A fitted model's guesses for materials that may not exist.

Q: What does ML-DFT-r2SCAN give for the AlSb (001)/MgRh interface?
A: The interfacial energy σ is -0.21 J m-2.